Surrogate-model predictions

Formula  Symmetry  Case  Method  Remark  Result
GaN  P63mc  B migration by the interstitial mechanism, wurtzite, charge -1  ML-predicted HSE06  -  diffusion barrier 1.82 eV
diamond-cubic Ge  Fd-3m  interstitial O next to interstitial O  estimated HSE06  -  binding energy (positive if they attract) (between neutral defects) 0.6 eV
cubic BAs  -  nearest-neighbour configuration of one Be atom in place of a host B atom and a single Fe atom replacing B  estimated HSE06  -  binding energy evaluated at the valence band's top 0.53 eV
ZnO  -  Si atom at an interstitial site with charge 0, wurtzite  estimated r2SCAN  -  migration energy 0.92 eV
zinc-blende SiGe  -  complex of interstitial manganese and an extra, interstitial oxygen atom, an ordered alloy  surrogate HSE06  -  binding energy (positive if they attract) (Fermi level at the conduction band's bottom) 0.48 eV
tetragonal GeO2  -  B_Ge-H_i pair  ML-HSE06  shallow levels aren't counted  location of ε(+1/0) above the valence band edge 0.13 eV
monoclinic ZrO2  -  first-neighbour pair formed by Nb occupying one Zr site and Mn at a site normally held by Zr  ML-estimated HSE06  -  pair binding energy at total charge +2 -0.04 eV
crystalline InGaZnO4, with Ga and Zn ordered in rows  -  Si on the Ga sublattice directly beside a single S atom replacing O  estimated HSE06  -  fixed-charge binding energy for S_O(+2) + Si_Ga(+1) → S_O–Si_Ga(+3) -0.95 eV